Y₃Al₃InCu₃S₁₂ (space group #166) by ML-r²SCAN → Young's modulus 93 GPa
ScTcPtSi2 (space group P4/nmm) by ML-r²SCAN → predicted electronic band gap Eg with SOC included 0.00 eV
BeNi₂TeO₆ (space group #1) by ML-r2SCAN+U and HSE06 → maximum g33 over all directions 31 mV m/N
Ti₂Fe (space group #139) by ML-r²SCAN → vib. free energy (200 K) 25.4 meV/atom